Estimates from a network trained on simulations for materials that may not exist

| Formula | Space group | Case | Theory | Remark | Result |
|---|---|---|---|---|---|
| ordered InBr<sub>0.5</sub>Cl<sub>2.5</sub> | R-3m | (01-18) facet | ML-r2SCAN+rVV10 | - | surface energy γ 0.17 J m⁻² |
| Ho2Zn2InPd | P63/mmc | - | ML-r2SCAN | - | bulk modulus B 84 GPa |
| InGaAs (31.25% In)/Hg<sub>0.1875</sub>Zn<sub>0.1875</sub>Mg<sub>0.625</sub>S<sub>0.625</sub>Se<sub>0.375</sub> on a (001) GaAs substrate | - | - | ML-HSE06 + SOC | this method failed a lab check | conduction-band offset (Hg<sub>0.1875</sub>Zn<sub>0.1875</sub>Mg<sub>0.625</sub>S<sub>0.625</sub>Se<sub>0.375</sub> minus In<sub>0.3125</sub>Ga<sub>0.6875</sub>As) 0.18 eV |
| LaScO3 | Pnma | - | ML-HSE06 | without LO-TO splitting | highest optical phonon frequency at Γ 683 cm-1 |
| Fd-3m MgSc2S4(100) on P-3m1 HfSe2(0001) | - | - | ML-r2SCAN+rVV10 with HSE06 band edges | - | valence-band offset (MgSc<sub>2</sub>S<sub>4</sub> minus HfSe<sub>2</sub>) -1.27 eV |
| amorphous Al-Ga-O (cation ratio Al:Ga = 71:29) | - | - | ML-r2SCAN | a learned potential made the glass | energy of formation (E<sub>form</sub>) -2.85 eV atom⁻¹ |
| TiGeBi<sub>2</sub>O<sub>7</sub> | P2/c | - | ML-r2SCAN, with HSE06's ε∞ | - | static dielectric constant κ 43.7 |
| AlGaAs (12.5% Al)/ZnSe on a (110) Ge substrate | - | - | ML-HSE06 + SOC | this method failed a lab check | conduction-band offset (ZnSe minus Al<sub>0.125</sub>Ga<sub>0.875</sub>As) -0.04 eV |
| amorphous tantalum titanium oxide (Ta<sub>0.76</sub>Ti<sub>0.24</sub>O<sub>2.38</sub>) | - | - | ML-r2SCAN+rVV10 | a learned potential made the glass | mass density ρ<sub>m</sub> 6.86 g/cm3 |
| HfSi<sub>5</sub>N<sub>3</sub> | Cmmm | (110) facet | ML-r2SCAN | - | surface energy γ 1.25 J m⁻² |
| amorphous Se-Ag-Ga (14 at.% Ag and 8 at.% Ga, balance Se) | - | - | ML-r2SCAN with HSE06's shift | a learned potential made the glass; this method failed a lab check | estimated E<sub>Tauc</sub> 0.90 eV |
| Ti<sub>3</sub>Al<sub>7</sub>Ge<sub>2</sub> | C2/m | - | ML-r2SCAN | without LO-TO splitting | highest optical phonon frequency at Γ 389 cm-1 |
| Nb<sub>4</sub>Ni | Fmmm | - | ML-r2SCAN | - | bulk modulus B 184 GPa |
| amorphous Fe-Nb-Si-W (17 at.% Nb, 12 at.% Si and 10 at.% W, balance Fe) | - | - | ML-r2SCAN | a learned potential made the glass | mass density ρ<sub>m</sub> 8.94 g/cm3 |
| Ta<sub>5</sub>Si<sub>3</sub> on a diamond(110) substrate | - | - | ML-r2SCAN with HSE06 band edges | this method failed a lab check | n-type SBH 4.40 eV |
| amorphous W60Zr32Ni8 | - | - | ML-r2SCAN | a learned potential made the glass | formation energy relative to the pure elements 0.26 eV atom⁻¹ |